Surrogate-model predictions for real and hypothetical materials.

K2HgIn2I6 in P-1, No. 2 by ML-r²SCAN+rVV10 shifted to the HSE06 gap => direct absorption onset at α = 1 μm⁻¹ 2.74 eV
C25H31O2Rh in P1, No. 1 by ML-r²SCAN+rVV10 shifted to the HSE06 gap => direct absorption onset at α = 1 μm⁻¹ 3.42 eV
Na4Li2SbP in Amm2, No. 38 by ML-r²SCAN shifted to the HSE06 gap => direct absorption onset at α = 1 μm⁻¹ 1.61 eV
K4TcO5 in I4 by ML-r²SCAN shifted to the HSE06 gap => direct absorption onset at α = 1 μm⁻¹ 2.27 eV
Rb4ZnF6 in R-3c, No. 167 by ML-r²SCAN shifted to the HSE06 gap => direct absorption onset at α = 1 μm⁻¹ 7.80 eV
C36H30Br2MnO2K2 in P1, No. 1 by ML-r²SCAN+rVV10 shifted to the HSE06 gap => direct absorption onset at α = 1 μm⁻¹ 3.37 eV
Tl2BeGeSe4 in I-42m, No. 121 by ML-r²SCAN+rVV10 shifted to the HSE06 gap => direct absorption onset at α = 1 μm⁻¹ 1.85 eV
K3OI in P6_3/mmc, No. 194 by ML-r²SCAN shifted to the HSE06 gap + SOC => direct absorption onset at α = 1 μm⁻¹ 2.42 eV
ZrSnTe4 in Cmc2_1, No. 36 by ML-r²SCAN+rVV10 shifted to the HSE06 gap => direct absorption onset at α = 1 μm⁻¹ 0.98 eV
C7H7Cl5Ru in P-1, No. 2 by ML-r²SCAN+rVV10 shifted to the HSE06 gap => direct absorption onset at α = 1 μm⁻¹ 3.52 eV
Sr2MgBiSb in Cmc2_1, No. 36 by ML-r²SCAN+rVV10 shifted to the HSE06 gap => direct absorption onset at α = 1 μm⁻¹ 1.52 eV
LaMnAsO6 in P312 by ML-r²SCAN+U shifted to the HSE06 gap => direct absorption onset at α = 1 μm⁻¹ 4.32 eV
Pb2ScPaSe6 in R3 by ML-r²SCAN+rVV10 shifted to the HSE06 gap => direct absorption onset at α = 1 μm⁻¹ 2.38 eV
KMnTlZnF6 in Fm-3m by ML-r²SCAN+U shifted to the HSE06 gap => direct absorption onset at α = 1 μm⁻¹ 5.30 eV
Be2FeTa3O11 in C2/m, No. 12 by ML-r²SCAN+U shifted to the HSE06 gap => direct absorption onset at α = 1 μm⁻¹ 3.79 eV
Na4Ba3SrTi4Ta4O24 in R3m, No. 160 by ML-r²SCAN+rVV10 shifted to the HSE06 gap => direct absorption onset at α = 1 μm⁻¹ 4.03 eV
KCeMgO3 in Cmcm, No. 63 by ML-r²SCAN+rVV10 shifted to the HSE06 gap => direct absorption onset at α = 1 μm⁻¹ 3.15 eV
Tl2CaPaTe4 in P2/m by ML-r²SCAN shifted to the HSE06 gap => direct absorption onset at α = 1 μm⁻¹ 2.01 eV
ScTi6O12 in Cm, No. 8 by ML-r²SCAN+U shifted to the HSE06 gap => direct absorption onset at α = 1 μm⁻¹ 1.27 eV
Ca4P2I3Br in Imm2, No. 44 by ML-r²SCAN+rVV10 shifted to the HSE06 gap => direct absorption onset at α = 1 μm⁻¹ 2.43 eV
Tl2ScF5 in Cmcm, No. 63 by ML-r²SCAN shifted to the HSE06 gap => direct absorption onset at α = 1 μm⁻¹ 5.20 eV
BaCo(SeO3)F2 in I-42m by ML-r²SCAN+U shifted to the HSE06 gap => direct absorption onset at α = 1 μm⁻¹ 5.05 eV
Ag5AlF8 in I-4, No. 82 by ML-r²SCAN shifted to the HSE06 gap => direct absorption onset at α = 1 μm⁻¹ 2.94 eV
(C6H18P2)Cl2 in P-1 by ML-r²SCAN+rVV10 shifted to the HSE06 gap => direct absorption onset at α = 1 μm⁻¹ 6.23 eV